Within an ML model of a dielectric-dependent hybrid + SOC, LaScO3/PbSnO3 on LaScO3(001) (remark: this method failed a lab check) is found to have a band offset VBM(first layer) − VBM(second layer) of -0.59 eV.
Within an ML model of a dielectric-dependent hybrid + SOC, the Ag0.5Na0.5TaO3/KNb0.25Ta0.75O3 heterojunction, (001) orientation, at the in-plane lattice constant of PbSnO3 (remark: this method failed a lab check) is found to have a band offset VBM(first layer) − VBM(second layer) of 0.29 eV.
Within an ML model of a dielectric-dependent hybrid + SOC, the β-AlGa0.5In0.5O3/β-Ga1.5Al0.5O3 heterojunction, (010) orientation, at the in-plane lattice constant of β-Al1.25Ga0.75O3 (remark: this method failed a lab check) is found to have a band offset VBM(first layer) − VBM(second layer) of -0.03 eV.
the β-Al0.75In0.5Ga0.75O3/β-In0.5Al1.5O3 heterojunction, (010) orientation, at the in-plane lattice constant of β-Al1.5Ga0.5O3 was studied in an ML model of a dielectric-dependent hybrid + SOC (remark: this method failed a lab check), where its band offset VBM(first layer) − VBM(second layer) equals 0.33 eV.
the Ba0.5Sr0.5Hf0.25Ti0.75O3/SrTi0.75Sn0.25O3 heterojunction, (001) orientation, at the in-plane lattice constant of SrHfO3 was studied in an ML model of a dielectric-dependent hybrid + SOC (remark: this method failed a lab check), where its band offset VBM(first layer) − VBM(second layer) equals 0.08 eV.
Within an ML model of a dielectric-dependent hybrid + SOC, KTa0.5Sb0.5O3/YScO3 on SrTiO3(001) (remark: this method failed a lab check) is found to have a band offset VBM(first layer) − VBM(second layer) of -0.58 eV.
the Ca0.5Sr0.5HfO3/PbSnO3 heterojunction, (001) orientation, at the in-plane lattice constant of PbSnO3 was studied in an ML model of a dielectric-dependent hybrid + SOC (remark: this method failed a lab check), where its band offset VBM(first layer) − VBM(second layer) equals -1.04 eV.
Within an ML model of a dielectric-dependent hybrid + SOC, KNbO3/SrZr0.25Ti0.75O3 on SrHfO3(001) (remark: this method failed a lab check) is found to have a band offset VBM(first layer) − VBM(second layer) of 0.15 eV.
Within an ML model of a dielectric-dependent hybrid + SOC, NaSbO3/CaHfO3 on Y0.5Bi0.5ScO3(001) (remark: this method failed a lab check) is found to have a band offset VBM(first layer) − VBM(second layer) of -0.33 eV.
Within an ML model of a dielectric-dependent hybrid + SOC, the β-AlGaO3/β-Ga1.5In0.5O3 heterojunction, (010) orientation, at the in-plane lattice constant of β-Ga2O3 (remark: this method failed a lab check) is found to have a band offset VBM(first layer) − VBM(second layer) of -0.05 eV.
the β-Ga0.5Al1.5O3/β-Al1.25In0.25Ga0.5O3 heterojunction, (010) orientation, at the in-plane lattice constant of β-Al0.25Ga1.75O3 was studied in an ML model of a dielectric-dependent hybrid + SOC (remark: this method failed a lab check), where its band offset VBM(first layer) − VBM(second layer) equals 0.01 eV.
β-Al1.25Ga0.75O3/β-Al0.75Ga1.25O3 on β-Ga2O3(−201) was studied in an ML model of a dielectric-dependent hybrid + SOC (remark: this method failed a lab check), where its band offset VBM(first layer) − VBM(second layer) equals -0.16 eV.